ML estimates (not calculations)

Y2Ir3Ni5 (Ibam), pair of Ni_Ir and Ir_Ni antisite defects, charge: 0
functional: ML-r2SCAN
antisite pair formation energy (nearby sites): -0.13 eV

AgNb13O33 (C2), pair of Ag_Nb and Nb_Ag antisite defects, charge: 0
functional: ML-r2SCAN
antisite pair formation energy (nearby sites): 2.43 eV

AgZrO(AsO4) (C2/c), As and O on each other's sites, charge: 0
functional: ML-r2SCAN
antisite pair formation energy (nearby sites): 7.03 eV

BaZnTi2N4 (P1), Ba and Ti on each other's sites, charge: 0
functional: ML-r2SCAN
antisite pair formation energy (nearby sites): 4.30 eV

MgPtF6 (R-3), Mg and Pt on each other's sites, charge: 0
functional: ML-r²SCAN+U
antisite pair formation energy (nearby sites): 2.61 eV

Mg4Ag3Au2 (C2/m), pair of Mg_Au and Au_Mg antisite defects, charge: 0
functional: ML-r2SCAN
antisite pair formation energy (nearby sites): 0.63 eV

Sc3Ga4Ge2 (P-62m), pair of Sc_Ga and Ga_Sc antisite defects, charge: 0
functional: ML-r2SCAN
antisite pair formation energy (nearby sites): 1.78 eV

BaNi2B2 (Cmcm), pair of Ni_B and B_Ni antisite defects, charge: 0
functional: ML-r2SCAN
antisite pair formation energy (nearby sites): 2.49 eV

Y2MgNiO6 (P21/c), pair of Ni_Y and Y_Ni antisite defects, charge: 0
functional: ML-r2SCAN
antisite pair formation energy (nearby sites): 3.60 eV

Pd17Ga2 (R-3m), pair of Pd_Ga and Ga_Pd antisite defects, charge: 0
functional: ML-r2SCAN
antisite pair formation energy (nearby sites): 0.35 eV

Ca2YGaO5 (Ima2), pair of Ga_Y and Y_Ga antisite defects, charge: 0
functional: ML-r2SCAN
antisite pair formation energy (nearby sites): 2.15 eV

BiTaO4 (Pnna), Bi and Ta on each other's sites, charge: 0
functional: ML-r2SCAN
antisite pair formation energy (nearby sites): 2.60 eV

Zr2InC (P63/mmc), pair of In_Zr and Zr_In antisite defects, charge: 0
functional: ML-r2SCAN
antisite pair formation energy (nearby sites): 4.83 eV

V28FeCuSi7Sb15 (P4/mbm), V–Sb exchange defect, charge: 0
functional: ML-r2SCAN
antisite pair formation energy (nearby sites): 2.29 eV

Ta3CoRu2 (Cmmm), pair of Ru_Ta and Ta_Ru antisite defects, charge: 0
functional: ML-r2SCAN
antisite pair formation energy (nearby sites): 0.62 eV

C3H5LiO4 (P21/c), pair of C_Li and Li_C antisite defects, charge: 0
functional: ML-r2SCAN
antisite pair formation energy (nearby sites): 3.63 eV